formula  space group  case  method  specific surface energy [J/m2]
MgTa2O6 (magnesium tantalate)  P321  (11-20) surface plane  ML-DFT (r2SCAN)  1.4
MnMo2Si3  Cmmm  (100) surface plane  ML-DFT (r2SCAN)  1.8
SrAuHg4  P-6  (10-10) surface plane  ML-DFT (r2SCAN)  0.4
Ca4AsO2Br  I-42m  (112) surface  ML-DFT (r2SCAN)  0.7
V4CrNi  P4/mmm  (312) surface  ML-DFT (r2SCAN)  2.7
Ba2PdAuAl4  Amm2  (100) surface plane  ML-DFT (r2SCAN)  1.0
LaZr4As5  Immm  (103) surface plane  ML-DFT (r2SCAN)  0.7
Hf4RhZn3  Pmmm  (010) surface plane  ML-DFT (PBEsol)  1.9